Estimates for ideal, clean interfaces

estimated r2SCAN+rVV10 gives a film of ErMg(111) on Ir$_{3}$Si(101) a work of separation of 4.4 J m-2. estimated r2SCAN+rVV10 predicts that a film of LaCd(100) on Ni$_{3}$N(0001) has a work of separation of 4.1 J m-2. estimated r2SCAN+rVV10 gives a film of GaAs(100) on VFeSb(110) a work of separation of 2.3 J m-2. estimated r2SCAN+rVV10 predicts that a film of HfTe$_{2}$(0001) on ZrTe$_{2}$(0001) has a work of separation of 0.3 J m-2. estimated r2SCAN+rVV10 gives R-3m CdCl2(0001) on C2/c MgGeO3(11-1) a work of separation of 0.3 J m-2. estimated r2SCAN+rVV10 predicts that a film of LaCd(100) on La$_{4}$Ti$_{3}$O$_{12}$(0001) (remark: this method failed a lab check: work of separation) has a work of separation of 1.6 J m-2. estimated r2SCAN+rVV10 predicts that a film of cubic C(100) on MgCN$_{2}$(01-12) has a work of separation of 1.5 J m-2. estimated r2SCAN+rVV10 predicts that an Y(0001) coating on Si-terminated Ti$_{3}$SiC$_{2}$(0001) (remark: this method has passed no lab check, and failed one on pairs that react) has a work of separation of 3.8 J m-2. estimated r2SCAN+rVV10 gives a film of cubic NbN(100) on BaAu$_{2}$O$_{4}$(101) (remark: this method failed a lab check: work of separation) a work of separation of 1.3 J m-2. estimated r2SCAN+rVV10 gives P63/mmc Nb2GaC(10-10) on Fm-3m Mg2Si(110) (remark: this method failed a lab check: work of separation) a work of separation of 1.7 J m-2. estimated r2SCAN+rVV10 gives a film of NbPd$_{3}$(001) on Fe$_{4}$N(111) a work of separation of 4.6 J m-2. estimated r2SCAN+rVV10 gives Fd-3m MgCu2(100) on P-3m1 PtTe2(0001) a work of separation of 1.3 J m-2. estimated r2SCAN+rVV10 predicts that Pm-3m PaIr3(100) on F-43m CdTe(100) (remark: this method failed a lab check: work of separation) has a work of separation of 2.3 J m-2. estimated r2SCAN+rVV10 predicts that an Ir(001) coating on V$_{2}$O$_{5}$(001) (remark: this method failed a lab check: a work of adhesion's change between two substrates) has a work of separation of 1.2 J m-2. estimated r2SCAN+rVV10 predicts that F-43m CdSe(110) deposited on R-3m RbLaS2(0001) has a work of separation of 0.2 J m-2. estimated r2SCAN+rVV10 predicts that a film of HfB$_{2}$(10-11) on Ba$_{5}$Sb$_{4}$(100) (remark: this method failed a lab check: work of separation) has a work of separation of 1.9 J m-2. estimated r2SCAN+rVV10 gives a film of HoTl(111) on LaRu$_{2}$(111) a work of separation of 2.8 J m-2. estimated r2SCAN+rVV10 gives a film of W$_{2}$B(101) on TbMg(110) a work of separation of 3.4 J m-2. estimated r2SCAN+rVV10 predicts that a film of MoP$_{2}$(010) on Zr$_{2}$Ni(101) has a work of separation of 3.6 J m-2. estimated r2SCAN+rVV10 gives a film of Co$_{2}$B(211) on SnSe(100) (Pnma) (remark: this method failed a lab check: work of separation) a work of separation of 1.3 J m-2. estimated r2SCAN+rVV10 predicts that a film of SrSn(111) on Mo$_{2}$GaC(0001) has a work of separation of 2.7 J m-2. estimated r2SCAN+rVV10 gives an Ag(001) coating on Zr-terminated SrZrO$_{3}$(101) (remark: this method failed a lab check: a work of adhesion's change between two substrates) a work of separation of 1 J m-2. estimated r2SCAN+rVV10 gives a film of Sc$_{2}$O$_{2}$S(0001) on YAlO$_{3}$(110) a work of separation of 1.1 J m-2. estimated r2SCAN+rVV10 predicts that a Cd(0001) coating on SrF$_{2}$(111) (remark: this method failed a lab check: a work of adhesion's change between two substrates) has a work of separation of 0.3 J m-2. estimated r2SCAN+rVV10 gives R-3m PtCoO2(01-12) on P6/mmm AlB2(10-11) a work of separation of 2.4 J m-2. estimated r2SCAN+rVV10 gives Cmcm CaAg(111) on Fm-3m Na2S(111) (remark: this method failed a lab check: work of separation) a work of separation of 0.5 J m-2. estimated r2SCAN+rVV10 gives a film of tetragonal HfO$_{2}$(100) on SrF$_{2}$(110) a work of separation of 1.2 J m-2.